Surrogate-model predictions

Within ML-predicted HSE06, Se at a site normally held by C immediately neighbouring O substituting for C in C (space group Fd-3m) (remark: shallow levels aren't counted) is found to have a transition level above valence band (+2/+1) of 1.24 eV.
Within surrogate HSE06, a single Se atom replacing C immediately neighbouring the H interstitial in 4H-SiC (remark: shallow levels aren't counted) is found to have a transition level above valence band (+1/-1) of 3.07 eV.
Within ML-r2SCAN, diffusing In interstitials, q = +1 in ZrO2 (space group P42/nmc) (tetragonal) is found to have a hopping barrier for long-range diffusion of 1.27 eV.
Within ML-estimated HSE06, Ca on Ti's site next to interstitial Mn in anatase TiO2 (remark: shallow levels aren't counted) is found to have a thermodynamic charge transition level (+1/0) from the valence band of 2.2 eV.